A fitted model's guesses for known or invented materials (not calculations):

With ML-r2SCAN, we obtain for the BaPt2Si5 (100) surface in Immm, #71 a surface energy per unit area of 0.93 J/m2.